Surrogate-model predictions

{"formula": "Fm-3m NaF(100) on Pnma ThSe2(001)", "xc": "estimated r2SCAN+rVV10", "work of interfacial separation [J m⁻²]": 0.66}
{"formula": "WB(001)/InSb(100)", "xc": "estimated r2SCAN+rVV10", "remark": "this method failed a lab check: work of separation", "work of interfacial separation [J m⁻²]": 1.57}
{"formula": "AgScSe₂(0001)/BaPdS₂(010)", "xc": "estimated r2SCAN+rVV10", "work of interfacial separation [J m⁻²]": 1.25}
{"formula": "Co(0001) coating on fluorite-structured CdF₂(110)", "xc": "estimated r2SCAN+rVV10", "remark": "this method failed a lab check: a work of adhesion's change between two substrates", "work of separation (WoS) [J m⁻²]": 1.14}
{"formula": "SrMg(100)/B₆P(10-11)", "xc": "estimated r2SCAN+rVV10", "remark": "this method failed a lab check: work of separation", "work of interfacial separation [J m⁻²]": 2.88}
{"formula": "Ru(10-10)/ZnGa₂O₄(100)", "xc": "estimated r2SCAN+rVV10", "remark": "this method failed a lab check: work of separation", "work of interfacial separation [J m⁻²]": 2.18}
{"formula": "WSi₂(001)/AgBr(110)", "xc": "estimated r2SCAN+rVV10", "remark": "this method failed a lab check: work of separation", "work of interfacial separation [J m⁻²]": 1.18}
{"formula": "Au(110)/HoTl(100)", "xc": "estimated r2SCAN+rVV10", "work of interfacial separation [J m⁻²]": 3.52}
{"formula": "ZrC(100)/RbCl(100)", "xc": "estimated r2SCAN+rVV10", "remark": "this method failed a lab check: work of separation", "work of interfacial separation [J m⁻²]": 0.44}
{"formula": "Y(0001) coating on scheelite-structured CaMoO₄(112)", "xc": "estimated r2SCAN+rVV10", "remark": "this method failed a lab check: a work of adhesion's change between two substrates", "work of separation (WoS) [J m⁻²]": 2.96}
{"formula": "P63/mmc BaAgSb(10-12) on F-43m InSb(110)", "xc": "estimated r2SCAN+rVV10", "work of interfacial separation [J m⁻²]": 0.93}
{"formula": "TbMg(110)/YPt₂(110)", "xc": "estimated r2SCAN+rVV10", "work of interfacial separation [J m⁻²]": 3.17}
{"formula": "SmRh(100)/Bi₂Ru₂O₇(110)", "xc": "estimated r2SCAN+rVV10", "work of interfacial separation [J m⁻²]": 4.43}
{"formula": "Pnma GdScO3(100) on Fm-3m Na2O(110)", "xc": "estimated r2SCAN+rVV10", "work of interfacial separation [J m⁻²]": 1.48}
{"formula": "Mo₂B(101)/TiSe₂(0001)", "xc": "estimated r2SCAN+rVV10", "work of interfacial separation [J m⁻²]": 1.84}
{"formula": "Pm-3m CsAu(110) on P212121 BaSiO3(001)", "xc": "estimated r2SCAN+rVV10", "work of interfacial separation [J m⁻²]": 0.45}
{"formula": "SrPd₂(111)/Ta(111)", "xc": "estimated r2SCAN+rVV10", "work of interfacial separation [J m⁻²]": 2.58}
{"formula": "Pm-3m ThRh3(111) on P-3m1 Ba5Nb4O15(0001)", "xc": "estimated r2SCAN+rVV10", "remark": "this method failed a lab check: work of separation", "work of interfacial separation [J m⁻²]": 1.47}
{"formula": "LiZn(111)/TaB(010)", "xc": "estimated r2SCAN+rVV10", "work of interfacial separation [J m⁻²]": 2.91}
{"formula": "cubic TaN(100)/Li₃TaO₄(001)", "xc": "estimated r2SCAN+rVV10", "remark": "this method failed a lab check: work of separation", "work of interfacial separation [J m⁻²]": 2.09}
{"formula": "bcc W(110)/CuAl₂(211)", "xc": "estimated r2SCAN+rVV10", "work of interfacial separation [J m⁻²]": 4.03}
{"formula": "Hf₃Ge₂(100)/β-W(100)", "xc": "estimated r2SCAN+rVV10", "work of interfacial separation [J m⁻²]": 4.91}
{"formula": "TaN(10-10) (P-62m)/K₂SnCl₆(111)", "xc": "estimated r2SCAN+rVV10", "remark": "this method failed a lab check: work of separation", "work of interfacial separation [J m⁻²]": 2.02}
{"formula": "Ag₃Sn(001)/NbP(101)", "xc": "estimated r2SCAN+rVV10", "work of interfacial separation [J m⁻²]": 2.04}
{"formula": "P21/m Pt6Si5(001) on Pnma Ni2Ge(100)", "xc": "estimated r2SCAN+rVV10", "work of interfacial separation [J m⁻²]": 2.77}
{"formula": "Zr₃Si(110)/Cu(110)", "xc": "estimated r2SCAN+rVV10", "work of interfacial separation [J m⁻²]": 3.51}
{"formula": "Pmn21 TaIrTe4(001) on Pmn21 Cu2MgSiSe4(010)", "xc": "estimated r2SCAN+rVV10", "remark": "this method failed a lab check: work of separation", "work of interfacial separation [J m⁻²]": 0.4}
{"formula": "I4/mmm ZrAl3(001) on P-3m1 CaMg2Bi2(0001)", "xc": "estimated r2SCAN+rVV10", "remark": "this method failed a lab check: work of separation", "work of interfacial separation [J m⁻²]": 1.21}
{"formula": "ScTaO₄(010)/tetragonal HfO₂(100)", "xc": "estimated r2SCAN+rVV10", "work of interfacial separation [J m⁻²]": 1.92}
{"formula": "Ta₂Ni(110)/YTaO₄(010)", "xc": "estimated r2SCAN+rVV10", "remark": "this method failed a lab check: work of separation", "work of interfacial separation [J m⁻²]": 2.17}
{"formula": "tetragonal BaTiO₃(110)/BaSnO₃(100)", "xc": "estimated r2SCAN+rVV10", "work of interfacial separation [J m⁻²]": 1.87}
{"formula": "CdUO₄(010)/AgI(110)", "xc": "estimated r2SCAN+rVV10", "work of interfacial separation [J m⁻²]": 0.42}